Crystal, Symmetry, Method, Plasma frequency [eV]
RuFe15Nb8, R-3m, ML-r²SCAN, 2.2